{"formula": "Co12Ge3Pd", "sg": "Pmmm", "xc": "ML-r²SCAN", "estimated band gap [eV]": 0.0}
{"formula": "Mn3SnC", "sg": "Pm-3m", "xc": "ML-r²SCAN", "plasma frequency [eV]": 2.8}
{"formula": "BaGe2O2", "sg": "C2/c", "xc": "ML-r2SCAN+U+rVV10", "formation energy [eV/atom]": -1.8}
{"formula": "Y2Rh3Zn8Ga6(11-20) surface", "sg": "R-3m", "xc": "ML-PBEsol", "surface energy [J/m2]": 1.3}
{"formula": "ZrGa2 on top of AlP(001)", "xc": "ML-r2SCAN with HSE06 band edges", "remark": "this method failed a lab check", "electron barrier [eV]": 0.5}
{"formula": "Ni5S8", "sg": "F-43m", "xc": "ML-r²SCAN", "bulk modulus [GPa]": 85}
{"formula": "(Si6H10N2)Br2", "sg": "P-1", "xc": "ML-r2SCAN+rVV10", "electron effective mass [m_e]": 1.2}
{"formula": "Hf2Ti7Ag6PPd3", "sg": "C2/m", "xc": "ML-r²SCAN", "formation energy [eV/atom]": -0.3}